Ba2SnS4 in Pna21 by ML-r2SCAN => κL (avg., isotopically pure, 300 K, r2SCAN-BTE) 0.50 W m-1 K-1